Predictions of a model fitted to DFT for materials that may not exist.

Within ML-r²SCAN, the orthorhombic Na$_{3}$InP$_{2}$(010) surface [Ibam] is found to have an ionization potential of 3.08 eV. the tetragonal PdPtS$_{2}$(121) surface [P4$_{2}$/m] was studied in ML-r²SCAN+rVV10, where its ionization potential equals 5.68 eV. Within ML-r²SCAN+rVV10, the rhombohedral Cs$_{4}$SrI$_{6}$(11$\bar{2}$0) surface [R$\bar{3}$c] is found to have an ionization potential of 5.65 eV. the orthorhombic ordered Mg$_{0.25}$Zn$_{0.75}$O(010) surface [Pmn2$_{1}$] was studied in ML-r²SCAN, where its ionization potential equals 6.17 eV. Within ML-r²SCAN+rVV10, the trigonal Tl$_{2}$GeCl$_{6}$(10$\bar{1}$3) surface [P$\bar{3}$m1] is found to have an ionization potential of 7.55 eV. Within ML-r²SCAN, the trigonal FeCrTeO$_{6}$(30$\bar{3}$2) surface [P321] is found to have an ionization potential of 6.13 eV. the orthorhombic YGaO$_{3}$(111) surface [Ibca] was studied in ML-r²SCAN, where its ionization potential equals 6.22 eV. Within ML-r²SCAN, the orthorhombic Sr$_{4}$Sn$_{2}$TaAsO$_{13}$(010) surface [Pmn2$_{1}$] is found to have an ionization potential of 6.11 eV. Within ML-r²SCAN, the monoclinic Ca$_{2}$Eu$_{4}$Ge$_{3}$O$_{12}$(010) surface [C2/c] is found to have an ionization potential of 2.06 eV. the tetragonal NaCaP(001) surface [P4/nmm] was studied in ML-r²SCAN+rVV10, where its ionization potential equals 2.86 eV. Within ML-r²SCAN+D4, the orthorhombic Tb$_{3}$AsS$_{3}$(100) surface [Pnma] (remark: 4f levels left out) is found to have an ionization potential of 5.00 eV. Within ML-r²SCAN+rVV10, the (221) surface of PbGeTeSe [Cm] is found to have an ionization potential of 4.70 eV. the monoclinic AlNbO$_{4}$(001) surface [C2/m] was studied in ML-r²SCAN, where its ionization potential equals 7.22 eV. the orthorhombic Zn$_{2}$SiSe$_{4}$(100) surface [Pnma] was studied in ML-r²SCAN, where its ionization potential equals 6.05 eV. The (10-12) surface of Ba4AlNbO8 [P63/mmc] was studied in ML-r²SCAN, where its ionization potential equals 3.12 eV. The (01-12) surface of Ba3ZnO4 [R-3c] was studied in ML-r²SCAN, where its ionization potential equals 2.80 eV. Within ML-r²SCAN+rVV10, the tetragonal Ba$_{2}$TiTe$_{4}$(110) surface [P4$_{2}$/mbc] is found to have an ionization potential of 4.54 eV. The (001) surface of Co2GeO2N2 [Imma] was studied in ML-r²SCAN+rVV10, where its ionization potential equals 5.68 eV. Within ML-r²SCAN, the tetragonal BaLa$_{3}$O$_{4}$SeCl(001) surface [P4/nmm] is found to have an ionization potential of 5.52 eV. Within ML-r²SCAN, the (110) surface of BiF3 [Cmcm] is found to have an ionization potential of 8.09 eV. The (010) surface of Ba2Sr3CaGe3O12 [Pnma] was studied in ML-r²SCAN, where its ionization potential equals 4.48 eV. the cubic BSbO$_{4}$(110) surface [F$\bar{4}$3m] was studied in ML-r²SCAN, where its ionization potential equals 8.54 eV. Within ML-r²SCAN, the (-112) surface of CaNdAlHfO6 [P-1] (remark: 4f levels left out) is found to have an ionization potential of 6.30 eV. The (001) surface of LaSc3Te6 [P21/m] was studied in ML-r²SCAN+rVV10, where its ionization potential equals 5.12 eV.